Machine-learning estimates, not calculations

Crystal, System, Method, Result
monoclinic ZrO2, Y_{Zr}–I_{O} center, estimated HSE06 hybrid DFT, binding energy of the complex (positive means attraction) for neutral pair from neutral constituents 4.85 eV
zinc blende Si0.5Ge0.5, "Mg_{Si}–Be_{Ge} center, ordered alloy", ML-predicted HSE06 hybrid DFT, binding energy of the complex (positive means attraction) for Be_{Ge}′′ + Mg_{Si}^{×} + 2 h⁺ ⇌ (Be_{Ge}–Mg_{Si})^{×} 0.77 eV
Si, Ga_{Si}–Al_{Si} center, estimated HSE06 hybrid DFT, binding energy of the complex (positive means attraction) for Al_{Si}′ + Ga_{Si}′ ⇌ (Al_{Si}–Ga_{Si})′′ -0.67 eV
CdTe, K_{i}–Te_{Cd} center, estimated HSE06 hybrid DFT, binding energy of the complex (positive means attraction) for neutral pair from neutral constituents 0.17 eV